Within ML-r2SCAN+rVV10, a tetragonal PrOCl (001)/orthorhombic Ta3N5 (001) junction (remark: this method failed a lab check) is found to have a work of separation W_sep of 0.56 J m-2. Within ML-r2SCAN+rVV10, Fm-3m Co2MnSi(111) on P63/mmc MoSe2(0001) (remark: this method failed a lab check) is found to have a work of separation W_sep of 1.39 J m-2.